Mg(0001)/anatase-type TiO2(101) interface
functional: ML-r²SCAN+rVV10
remark: this method failed a lab check
interface separation energy: 1.11 J/m^2

Cu3Au(111)/TiN(001) interface
functional: ML-r²SCAN+rVV10
remark: this method failed a lab check
interface separation energy: 1.81 J/m^2